Neural-network predictions for known or invented materials (not calculations)

Formula, Symmetry, System, Functional, Remark, Result
Al₂Ni₅O₈, C2/m, -, ML-r2SCAN+U, -, B0 203 GPa
I₁₅Rh₃Sc₂, C2/m, at 300 K, ML-r2SCAN+U+rVV10, -, isotopically pure κph 0.7 W/m-K
IrN2O7, P1, (1-20) surface, ML-r2SCAN, -, work function φ 6.6 eV
O₄ScTc, I4₁md, (101) face, ML-r2SCAN, -, surface energy 1.1 J/m²
amorphous Si₀.₅Ta₀.₄Y₀.₁O₁.₇₆N₀.₂₆, -, -, ML-r2SCAN, a learned potential made the glass, estimated Eg including tail states 3.1 eV
CdMgTe₂, Pmc2₁, "iron interstitial (Feᵢ), in the growth that favours it most", ML-r2SCAN+rVV10 with HSE06 band edges, further charges may be stable, formation energy for EF in the middle of the band gap 1.9 eV
Si5Sn5Pd2, P-31m, (0001) surface, ML-r2SCAN, -, work function φ 4.4 eV
Ni(001) on HfSi(210) (FeB structure), -, -, ML-r2SCAN+rVV10, this method failed a lab check, work of interfacial separation per unit area 4.2 J/m²
F₂Mg, P4₂/mnm, "(101) face, from the bulk band edges", ML-HSE06, -, ionisation energy 10.4 eV
AgSiY, P6̄2m, "pair of Ag_Si and Si_Ag antisite defects, charge: 0", ML-r2SCAN, -, site-exchange energy for two neighboring atoms 1.5 eV
amorphous B₂O₃-BaO-SiO₂-Al₂O₃ (molar ratio 31.7:37.2:24.8:6.2), -, -, ML-r2SCAN+rVV10, a learned potential made the glass, dens. 3.5 g cm⁻³
Ba₁₀Cu₆Ge₁₄La, Cmcm, -, ML-r2SCAN, -, B0 47 GPa